Rough figures, taken from calculations and perturbed at random

{"formula": "cubic In2O3", "case": "Mg on In's site next to a vacancy of In", "xc": "approximate HSE06", "remark": "the host may rearrange around Mg_In–v_In(+1)", "depth of the +1/0 level below the CBM [eV]": 1.57}